Estimates for ideal, clean interfaces

cubic LuRh2(111)/cubic LaZn(110) by surrogate r2SCAN+rVV10 → work of separation 3.5 J/m2
Pd(111) on N-ended TaN(11−21) (ε-TaN structure) by surrogate r2SCAN+rVV10 (remark: this method has passed no lab check, and failed one on pairs that react) → work of separation 3.1 J/m2